Estimates, from a fitted model

For each compound: ML-estimated elastic stiffness constant C12 [GPa]; ML-estimated average volume per atom [Å³/atom]; ML-estimated shear modulus [GPa]; ML-estimated Debye temperature Θ_D [K]
AlZn2 intermetallic is 54 15.51 35.6 352
RuSe (ruthenium selenide) is 107 16.72 54 305
K6ZnO4 is 22.3 19.40 16.5 296
Ia-3d Fe2.925Ca0.0745Zn0.0065Mg0.069Al1.9Si3O12 is 111 9.59 93 712
LuAg2SBr3 is 25.5 25.8 11.4 142
Fe3O12SmV4 is 141 10.24 84 552
Ti0.79V0.21 intermetallic is 93 16.72 34.3 289
Ce3Ni4 intermetallic is 55 18.76 22.4 199
YbSi2AsO8 is 40.0 12.14 61 505
Cs1.2Rb0.8AgBiCl6 is 20.3 31.2 9.0 158
P57Nb13 is 63 16.88 68 462
F2 is 3.57 15.15 3.52 157
Mg0.03Ti0.97C0.961 (magnesium titanium carbide) is 112 10.62 184 928
P4/mnc SnH6Cl2N2 is 12.4 13.47 8.7 243
PbMg0.17Nb0.83O3 (lead magnesium niobium oxide) is 71 13.70 44.7 320
Ga0.25Cd0.75 intermetallic is 42.8 20.7 13.0 163
KGdSe2 (potassium gadolinium selenide) is 21.3 29.4 23.0 226
Cs0.4Li0.6I (cesium lithium iodide) is 9.1 37.0 7.8 140
YCuPd4 intermetallic is 112 16.44 55 304
Sn0.4Ca0.6S is 27.8 24.2 30.4 304
Be0.96Fe0.04 intermetallic is 17.8 8.20 124 1136
Ru0.33Au0.67 intermetallic is 167 15.74 55 237
Fm-3m Sb0.2Pb0.8 is 37.7 30.6 12.0 110
InZn3As3 (indium zinc arsenide) is 39.1 21.9 32.7 264
CeSi6 (cerium silicide) is 51 18.79 56 448
Nb19Ge9 is 125 16.84 100 421
MgN6 is 33.0 13.28 18.9 390
Pt0.47Rh0.53 intermetallic is 216 14.35 115 361
NbVIr intermetallic is 172 15.16 103 359
H3Sb1.59Te5.41 is 16.8 26.6 7.7 134
Zr0.6Ni3.4 intermetallic is 136 12.37 81 416
Dy2Ru2O7 (dysprosium ruthenium oxide) is 140 11.89 85 468